Surrogate-model predictions

HfZrO4 (Pc), Ag_Hf–P_Hf, an ordered alloy by estimated HSE06 -> binding energy of the complex ((Ag_Hf-P_Hf)^{0} formed from Ag_Hf^{-} + P_Hf^{+}, > 0 is attractive) 0.96 eV
wurtzite GaN (P63mc), K_Ga–Si_Ga by ML-HSE06 -> binding energy of the complex (EF at midgap, > 0 is attractive) 1.21 eV
ferroelectric orthorhombic HfO2, Zr_Hf–H_i by ML-estimated HSE06 -> binding energy of the complex ((Zr_Hf-H_i)^{-} formed from Zr_Hf^{0} + H_i^{-}, > 0 is attractive) 0.11 eV
GaP (F-43m), interstitial vanadium diffusion, zinc-blende, charge state +3 by ML-HSE06 -> migration barrier 1.48 eV